Approximate values: calculated results with some random noise added.

Applied to Pnma SrCaSi(100) on F-43m GaN(110), approximate r2SCAN+rVV10 with HSE06 band edges gives the valence band offset of SrCaSi with respect to GaN as about 1.13 eV.
In the approximate PBE0 description of S on O's site next to interstitial K in alpha-quartz SiO2 (P3221) (remark: S_O–K_i(+2) is lower with its parts further apart), the association energy (isolated defects minus complex) for (S(O)-Kᵢ)•• formed from S(O)• + Kᵢ• is -0.97 eV.
Modelling Ti on Hf's site next to interstitial H in HfO2 (Pca21) with approximate HSE06, one finds that the association energy (isolated defects minus complex) for neutral pair from neutral constituents is 2.3 eV.
With exchange and correlation described by approximate PBE0, the association energy (isolated defects minus complex) for (Al(Si)-Oᵢ)• formed from Al(Si)× + Oᵢ• for the Oᵢ–Al(Si) center in β-Si₃N₄ is about 0.6 eV.
For the WB(112)/tetragonal PbTiO₃(100) interface (remark: this method failed a lab check: a barrier's change between two metals on one substrate), we find the approximate r2SCAN+rVV10 with HSE06 band edges p-type Schottky barrier to be about 1.98 eV.
